Surrogate-model predictions

* cubic Y2O3, complex of an As-on-O substitution and an In-on-Y substitution (As_O–In_Y): ML-hybrid DFT (HSE06) (remark: shallow levels aren't counted) double donor level (+/2+) below E_c 3.6 eV
* zinc telluride ZnTe, complex of a Be-on-Zn substitution and an interstitial N atom (Be_Zn–N_i): ML-estimated hybrid DFT (HSE06) (remark: shallow levels aren't counted) acceptor level (−/0) below E_c 1.71 eV